# Output of a DFT surrogate for possibly hypothetical materials

Compound, Space group, Case, Theory, Remark, Result
Ga7Te10, "R32, rhombohedral", point defect Be_{Ga}, "an ML model of the study of a defect (r²SCAN+rVV10, against HSE06's band edges)", further charges may be stable, defect formation energy at mid-gap under the most favorable growth conditions 0.29 eV
Mg5SiS5, "Pbam, orthorhombic", -, ML-r2SCAN meta-GGA, -, bulk modulus B 64 GPa
Ba4Nd2I, R-3m, -, ML-r²SCAN+rVV10, -, ΔH_f -0.41 eV atom⁻¹
Mg4ZnS5, "R3m, rhombohedral", (11-23) surface, ML-r²SCAN+rVV10, -, surface formation energy 0.88 J/m^2
amorphous Ti64Si20Ta16 oxide, -, -, ML-r2SCAN meta-GGA, a learned potential made the glass, energy of formation per atom -2.86 eV atom⁻¹
double perovskite Ba2TmSbO6, -, point defect Tm_{Ba}, ML-r²SCAN with HSE06 band edges, further charges may be stable; 4f levels left out, transition level ε(+/0) measured from the VBM 4.41 eV
CaMgBe4P4, P2/m, -, ML-r²SCANh, without LO-TO splitting, highest phonon wavenumber at q = 0 (without LO–TO splitting) 579 cm-1
Rb2CuPd2S4, "Fmmm, orthorhombic", -, ML-r²SCAN+rVV10 and PBEsol+U, -, static relative permittivity 10.4